Estimated by a model fitted to DFT

ML-estimated r2SCAN+rVV10 run on YZn(110)/ThGe(100) finished: ideal work of separation = 1.87 J/m2
ML-estimated r2SCAN+rVV10 run on I4/mmm In(110) on R-3m KPrO2(10-14) (remark: this method failed a lab check: work of separation) finished: ideal work of separation = 0.55 J/m2